About these data: all values are estimated by a machine-learned model of the named method and are neither calculated nor measured. Some random noise has been added.

Turning to the S-on-Sb substitution and the Se-on-Sb substitution side by side in zinc-blende GaSb (remark: all defects neutral), the ML-HSE06 defect-defect binding energy amounts to 0.1 eV.
For vanadium on the Mg sublattice directly beside an extra Mn atom between lattice sites in MgO, the ML-HSE06 binding energy (cost of moving the two defects far apart, all species neutral) is about 4.7 eV.
In this work, the binding energy (drop in energy from two distant neutral defects to one neutral pair) for a defect pair in InGaAs2 (P-4m2) with Ge at a site normally held by In next to an interstitial Au atom at the ML-HSE06 level is -0.20 eV.
The entry for rhombohedral LaAlO3 with one B atom in place of a host Al atom sitting right next to substitutional Li on the La site records the ML-HSE06 defect binding energy (pair and separate parts all uncharged, positive means bound) as 1.1 eV.
The ML-HSE06 data give the binding energy for one As atom in place of a host Be atom immediately neighbouring substitutional Se on the O site in BeO (remark: all defects neutral) as about 0.9 eV.
We report the ML-HSE06 pair binding energy (neutral charge states, negative if unbound) for one Ru atom in place of a host Al atom next to the Co-on-Al substitution in AlN (P63mc) as 1.5 eV.
Our ML-HSE06 estimate of the defect binding energy (pair and separate parts all uncharged, positive means bound) for the first-neighbour pair formed by interstitial Cr and one Sc atom in an interstitial position in wurtzite ZnO is 0.69 eV.
The ML-HSE06 value of the pair dissociation energy (energy needed to split the neutral pair into isolated neutral defects) for interstitial F next to a single H atom replacing O in polar orthorhombic HfO2 is 2.7 eV.
